# A fitted model's guesses for possibly hypothetical materials (not calculations)

When Ca2CoVO6 [Cc] is calculated with ML-r2SCAN+U, the K_0 is 160 GPa. When ErBiCl6 [Amm2] is calculated with ML-r2SCAN+rVV10, the K_0 is 32.3 GPa.